Formula & Theory & Remark & per-atom formation energy [eV atom⁻¹] \\
\hline
amorphous 43TiO$_{2}$·38ZrO$_{2}$·19SiO$_{2}$ & ML-r²SCAN+rVV10 & a learned potential made the glass & -3.36 \\
amorphous Co81Ge19 oxide & ML-r²SCAN+rVV10 & a learned potential made the glass & -1.66 \\